All values below are estimates from a machine-learned model of what the named method would give, not calculations or measurements. Some random noise has been added.

With exchange and correlation described by estimated r2SCAN, the impurity-modified work of separation for Ta(110) bonded to MoN(10-10) (δ-MoN structure) with 9.3 atoms of S per square nanometre in between (remark: not checked against measurements) is 0.4 J/m2.
For the nearest-neighbour pair of an interstitial N atom and O on the P sublattice in GaP (F-43m) (remark: all defects neutral), the defect-pair binding energy at the estimated HSE06 level of theory is about 1.8 eV.
The estimated HSE06 number for the complex binding energy (sum of the two neutral formation energies minus that of the neutral pair) of HfZrO4 with substitutional C on the O site sitting right next to substitutional F on the O site is 2.5 eV.
For an interstitial Ti atom in the interfacial region of Ca (fcc)/Si(001) (remark: an idealized interface), the interfacial segregation energy (energy at the preferred interface site, taking the semiconductor interior as zero) at the estimated r2SCAN level of theory is -1.3 eV.
For Hf substituting for W directly beside an added Ag atom on top of the layer in monolayer WS2, estimated HSE06 gives the neutral binding energy (referenced to the two isolated neutral defects, positive if pairing is favoured) as about 2.4 eV.
The estimated r2SCAN result for the dopant segregation energy (positive if the dopant prefers the semiconductor interior to every interface site) of one Sn atom in place of a host Si atom at the buried interface of Ga-covered Si(111) (remark: an idealized interface) is -0.2 eV.
[estimated HSE06] The pairwise binding energy for a defect pair in Ge (Fd-3m) with a substitutional Mn atom next to a substitutional Ti atom (remark: all defects neutral) is 1.1 eV.
Next is the Ru(0001)/Zr-ended ZrB2(0001) (aluminium diboride structure) junction incorporating 0.31 ML of B (remark: this method has passed no lab check, and failed one on pairs that react), where estimated r2SCAN+rVV10 puts the impurity-modified work of separation at 6.08 J/m².
If you need the pair binding energy (neutral charge states, negative if unbound) for a defect pair in wurtzite ZnO with the Ni_Zn substitutional defect next to interstitial Mn, estimated HSE06 gives about 2.9 eV.
For a vacant site bordered by three N in substitutional positions in germanium with one Ru atom in an interstitial position attached, estimated HSE06 gives the trapping energy (energy released when the neutral cluster binds one more neutral interstitial) as 1.7 eV.
Density functional theory with estimated r2SCAN puts the segregation energy (best interface site versus semiconductor bulk, negative values favour pile-up) for Cd (hcp) on Si(111) with the B_i defect at the interface (remark: an idealized interface) at about -2.03 eV.
For the pair binding strength (energy by which the neutral pair lies below its separate neutral constituents) for an interstitial Fe atom and the Pd_Si substitutional defect side by side in Si, the estimated HSE06 value is 1.6 eV.
